# Neural-network predictions for real and hypothetical materials (not first-principles results)

We ran ML-r2SCAN on Co1 S1 Se2 Y4 (P2/m, no. 10) and found that its formation energy per atom is -1.61 eV per atom.

When As1 La3 O6 (Cmc2₁, no. 36) is calculated with ML-r2SCAN, the formation energy per atom is -3.10 eV per atom.

When MgZrMo3O12 (Pna21) is calculated with ML-r2SCAN, the formation energy per atom is -2.53 eV per atom.

We ran ML-r2SCAN on Al7 Au2 Gd3 Ta22 W2 (P3m1, no. 156) and found that its formation energy per atom is -0.16 eV per atom.

We ran ML-HSE06 on Al7 Fe8 Li16 Mg1 O32 (P1, no. 1) and found that its formation energy per atom is -2.28 eV per atom.

We ran ML-r2SCAN+U on Fe1 Li2 Rh1 S4 (R3m, no. 160) and found that its formation energy per atom is -0.87 eV per atom.

We ran ML-r2SCAN on ZrTi4Ir (C2/m) and found that its formation energy per atom is -0.38 eV per atom.

We ran ML-r2SCAN on O6 Ra1 Sr1 W1 Zn1 (Cmce, no. 64) and found that its formation energy per atom is -2.66 eV per atom.

We ran ML-PBEsol on La1 N2 Zr1 (R3̄m, no. 166) and found that its formation energy per atom is -1.68 eV per atom.

When Al3 Cu4 Pd2 (C2/m, no. 12) is calculated with ML-r2SCAN, the formation energy per atom is -0.41 eV per atom.

We ran ML-r2SCAN on Ga1 Pd2 Pt5 (I4/mmm, no. 139) and found that its formation energy per atom is -0.27 eV per atom.

When O7 Sc1 V1 W1 (P2₁3, no. 198) is calculated with ML-HSE06, the formation energy per atom is -2.66 eV per atom.